- Pnnm CuSe2(010) on Fm-3m GeTe(100): ML-r2SCAN+rVV10 with HSE06 band edges (remark: this method failed a lab check) n-type Schottky barrier 0.58 eV
- Y2Zn8NiPd (P-6m2, no. 187): ML-DFT-r2SCAN plasma frequency 4.71 eV